a-(Ga₂O₃)₀.₄₆(ZnO)₀.₄₂₃(SnO₂)₀.₁₁₇ / ML-DFT (r2SCAN) (remark: a learned potential made the glass) / static dielectric constant ε0: 12.1
Zr2V2TeN2O17 (P-1) / ML-r²SCAN+rVV10 / bulk elastic modulus: 35.2 GPa